Learned estimates of DFT results for materials that may not exist (not first-principles results).

We ran ML-r2SCAN meta-GGA on Mn solute in W at 450 K and found that its Gibbs free energy of grain boundary segregation is -0.69 eV.
When Ga solute in Ag at 800 K is calculated with ML-r2SCAN meta-GGA, the Gibbs free energy of grain boundary segregation is -0.19 eV.
When Ge solute in Ni at 750 K is calculated with ML-r2SCAN meta-GGA, the Gibbs free energy of grain boundary segregation is -0.37 eV.
When Mn in Cu at 500 K is calculated with ML-r2SCAN meta-GGA, the Gibbs free energy of grain boundary segregation is -0.24 eV.